Sc3Te2Se2 in C2/m by ML-r2SCAN meta-GGA -> Drude plasma energy ħΩ_p 2.83 eV
BaCa₂P₂ in P3̄m1, No. 164 by ML-r²SCAN and r²SCAN+rVV10 -> high-frequency relative permittivity 6.14
GaAs₃O₉(010) surface in Cc, No. 9 by ML-r²SCAN+U -> E_vac − E_VBM 8.64 eV
V₃Ti–Al₂O₃ interface by ML-r2SCAN meta-GGA (remark: a learned potential made the glass; this method failed a lab check) -> eWF 3.76 eV